Estimated by a model fitted to DFT

{"formula": "AlN(0001)B deposited on NiCl₂(0001)", "xc": "estimated r2SCAN+rVV10", "work of separation [J/m²]": 0.5}
{"formula": "C2/m Nb2Se(001) on Pnma NiGe(001)", "xc": "estimated r2SCAN+rVV10", "work of separation [J/m²]": 1.32}
{"formula": "Fe(100) deposited on NaF(100)", "xc": "estimated r2SCAN+rVV10", "remark": "this method failed a lab check: work of separation", "work of separation [J/m²]": 0.23}
{"formula": "Pm-3m VIr3(100) on Immm RbO(011)", "xc": "estimated r2SCAN+rVV10", "remark": "this method failed a lab check: work of separation", "work of separation [J/m²]": 0.62}
{"formula": "Pt(001)/Li₂SiO₃(100) stack", "xc": "estimated r2SCAN+rVV10", "remark": "this method failed a lab check: a work of adhesion's change between two substrates", "work of separation [J/m²]": 0.63}
{"formula": "NbAu₂(10-10) deposited on Ba₂ZnN₂(110)", "xc": "estimated r2SCAN+rVV10", "remark": "this method failed a lab check: work of separation", "work of separation [J/m²]": 2.8}
{"formula": "BaS(100) deposited on InSb(100)", "xc": "estimated r2SCAN+rVV10", "work of separation [J/m²]": 0.61}
{"formula": "CoSi(110) deposited on Mg(10-10)", "xc": "estimated r2SCAN+rVV10", "work of separation [J/m²]": 1.93}
{"formula": "TaO₂(110) deposited on W₂C(111)", "xc": "estimated r2SCAN+rVV10", "work of separation [J/m²]": 2.39}
{"formula": "α-W(110) deposited on RuAl₂(111)", "xc": "estimated r2SCAN+rVV10", "remark": "this method failed a lab check: work of separation", "work of separation [J/m²]": 3.64}
{"formula": "cubic GaN(111)A deposited on KLaO₂(0001)", "xc": "estimated r2SCAN+rVV10", "work of separation [J/m²]": 0.73}
{"formula": "Ca(110) deposited on CuScO₂(11-22)", "xc": "estimated r2SCAN+rVV10", "remark": "this method failed a lab check: work of separation", "work of separation [J/m²]": 2.26}
{"formula": "Ti₂AlC(0001) deposited on Ta₄N₅(100)", "xc": "estimated r2SCAN+rVV10", "work of separation [J/m²]": 4.16}
{"formula": "TaGe₂(0001) deposited on InP(111)B", "xc": "estimated r2SCAN+rVV10", "remark": "this method failed a lab check: work of separation", "work of separation [J/m²]": 1.82}
{"formula": "Ti₂O₃(0001) deposited on TbZn(111)", "xc": "estimated r2SCAN+rVV10", "work of separation [J/m²]": 3.31}
{"formula": "I4/mmm TiAl3(101) on Pm-3m YZn(110)", "xc": "estimated r2SCAN+rVV10", "work of separation [J/m²]": 2.81}
{"formula": "Fm-3m PbS(100) on P63mc KSnAs(10-10)", "xc": "estimated r2SCAN+rVV10", "work of separation [J/m²]": 0.56}
{"formula": "Cu₃Sn(100) deposited on Sb(0001)", "xc": "estimated r2SCAN+rVV10", "work of separation [J/m²]": 0.93}
{"formula": "α-W(110) deposited on Tl(10-10)", "xc": "estimated r2SCAN+rVV10", "work of separation [J/m²]": 2.12}
{"formula": "TiB₂(10-12) deposited on Pd(111)", "xc": "estimated r2SCAN+rVV10", "work of separation [J/m²]": 4.43}
{"formula": "Tm(0001) deposited on YB₁₂(111)", "xc": "estimated r2SCAN+rVV10", "work of separation [J/m²]": 4.84}
{"formula": "Pm-3m HoTl(111) on P-3m1 MgBr2(0001)", "xc": "estimated r2SCAN+rVV10", "remark": "this method failed a lab check: work of separation", "work of separation [J/m²]": 0.46}
{"formula": "K₂MgH₄(001) deposited on ScPO₄(110)", "xc": "estimated r2SCAN+rVV10", "work of separation [J/m²]": 0.35}
{"formula": "MnAs(10-11) deposited on Nb₃Ge(111)", "xc": "estimated r2SCAN+rVV10", "work of separation [J/m²]": 3}